Rough figures, taken from calculations and perturbed at random.

Using approximate r²SCAN, we find that the migration barrier (in all three dimensions) for La migration by the interstitial mechanism in TiO2 (P42/mnm, rutile, charge +3) (remark: The r2SCAN search in the smaller supercell gave a path whose top lies 0.3 eV above this path's highest saddle in that same cell; r2SCAN's barrier changed by -0.38 eV from the smaller supercell to the larger, so it may not be converged in the cell's size; In r2SCAN a form with the displaced host atom further from the guest, or the host further rearranged, lies up to 0.7 eV below the lowest compact form) is 1.23 eV.
As for KCl(100) (Fm$\bar{3}$m) on top of Ag$_{3}$PO$_{4}$(100) (P$\bar{4}$3n), the work of separation with approximate r2SCAN+rVV10 comes out at 0.65 J/m².
The predicted unrelaxed work of separation for SiO$_{2}$ with a HfTl overlayer (remark: a learned potential made the glass), using approximate r²SCAN, is 0.6 J/m².
Applied to oxygen-vacancy-assisted migration of oxygen-site chlorine in stannic oxide (P4$_{2}$/mnm, no. 136, rutile, q=+1) (remark: The lowest form has the vacancy as far from the guest as the definition allows, so they may repel, and be kept together only by the definition), approximate HSE gives the top of the highest hop in which the guest moves as about 2.66 eV.
For N on O's site next to interstitial H in monoclinic ZrO2 (P21/c), the metastable transition level above valence band (+2/+1) at the approximate HSE level of theory is about 2.26 eV.
